# ML estimates for real and hypothetical materials (not first-principles results)

RhGeTe (Pbca), Sb<sub>Te</sub> / ML-HSE06 (remark: further charges may be stable) / acceptor ionization energy (0/-) 0.0 eV
ThNiSn (110)/Zn<sub>2</sub>SnO<sub>4</sub> (100) [spinel (110)] heterostructure / ML-r2SCAN+rVV10 with HSE06 band edges / valence band offset E<sub>v</sub>(ThNiSn) − E<sub>v</sub>(Zn<sub>2</sub>SnO<sub>4</sub>) 2.6 eV
Nb (110)/AlSb (100) / ML-r2SCAN+rVV10 (remark: this method failed a lab check) / work of separation (WoS) 2.6 J m⁻²
magnesium telluride (MgTe) (P3m1), (10-10) face / ML-r2SCAN+rVV10 / E<sub>vac</sub> − E<sub>VBM</sub> 6.1 eV
Pb<sub>5</sub>ZrSi<sub>4</sub>O<sub>15</sub> (Cmm2) / ML-r2SCAN / electron effective mass m* 0.6 mₑ
Rh (001) bonded to Ga<sub>2</sub>O<sub>3</sub> (0001) (corundum type) / ML-r2SCAN+rVV10 with HSE06 band edges / n-type barrier height 1.9 eV
Fm-3m Ag(111) on Fm-3m AcH2(111) / ML-r2SCAN+rVV10 (remark: this method failed a lab check) / work of separation (WoS) 1.5 J m⁻²
Ti<sub>5</sub>Si<sub>4</sub> (100)/MnPd (110) / ML-r2SCAN+rVV10 (remark: this method failed a lab check) / work of separation (WoS) 3.3 J m⁻²
(112)-oriented MgBe<sub>2</sub>SeS<sub>2</sub> surface (Imm2) / ML-r2SCAN+rVV10 / E<sub>vac</sub> − E<sub>VBM</sub> 6.4 eV
Mg<sub>2</sub>NbB<sub>9</sub>Os (P-6m2) / ML-r2SCAN / bulk modulus 225 GPa
Pb2CuO2I2 (C2/m) / ML-HSEsol / static relative permittivity 23
(10-12)-oriented Pd surface (P6<sub>3</sub>/mmc) / ML-r2SCAN / surface energy σ 1.6 J m⁻²
LaGa<sub>2</sub>/AlN (000-1) interface / ML-r2SCAN with HSE06 band edges (remark: this method failed a lab check) / n-type barrier height 2.9 eV
silver gallium tantalum oxide (Ag<sub>4</sub>GaTa<sub>3</sub>O<sub>12</sub>) (P3m1) / ML-r2SCAN / estimated electronic band gap 0.0 eV
film of Ag (111) on Sb<sub>2</sub>Se<sub>3</sub> (100) / ML-r2SCAN+rVV10 with HSE06 band edges (remark: this method failed a lab check) / n-type barrier height 0.2 eV
BiCdO<sub>2</sub>I (P2<sub>1</sub>/m) / ML-r2SCAN+rVV10 / m<sub>h</sub> 1.3 mₑ
K2AgGaAs2 (Ibam), (120) surface / ML-r2SCAN+rVV10 / E<sub>vac</sub> − E<sub>VBM</sub> 3.2 eV
InAs–Si<sub>0.09375</sub>Ge<sub>0.78125</sub>Sn<sub>0.125</sub> heterointerface (substrate: Al<sub>0.375</sub>Ga<sub>0.625</sub>As(001)) / ML-HSE06 + SOC (remark: this method failed a lab check) / valence band offset E<sub>v</sub>(InAs) − E<sub>v</sub>(Si<sub>0.09375</sub>Ge<sub>0.78125</sub>Sn<sub>0.125</sub>) -0.4 eV
Sn-doped Rh at 650 K / ML-r2SCAN / segregation free energy at grain boundaries (ΔF<sub>seg</sub>) -0.5 eV
(171)-oriented Na<sub>2</sub>Li<sub>6</sub>AgSb<sub>3</sub>O<sub>12</sub> surface (Cmmm) / ML-r2SCAN / E<sub>vac</sub> − E<sub>VBM</sub> 4.6 eV
cesium thallium ytterbium fluoride (Cs<sub>2</sub>TlYbF<sub>6</sub>) (Fm-3m) / ML-HSE06 / estimated electronic band gap 4.6 eV
BaHf<sub>4</sub>(PS<sub>4</sub>)<sub>6</sub> (R-3) / ML-r2SCAN / bulk modulus 21 GPa
amorphous SiO2/HfO2 with an oxide layer of 75% B and 25% Y / ML-r2SCAN (remark: a learned potential made the glass; this method failed a lab check; the HfO2 is largely crystalline) / threshold voltage shift ΔV<sub>th</sub> -0.23 V
BaCuBSe<sub>3</sub> (P6<sub>3</sub>/m) / ML-HSE06 / optical dielectric constant 5.1